Formula  Space group  Functional  Specific surface energy [J/m²]
CdAu2La2(310) slab  P4/mbm  ML-LDA  1.09
Ga16HfC7F20(101) slab  I-42m  ML-r2SCAN+rVV10  0.56
Ag4Zn3Zr4As(102) slab  Pmc2_1  ML-r2SCAN  1.48
Sn2BeMgAs4(102) slab  I-42m  ML-r2SCAN+rVV10  0.87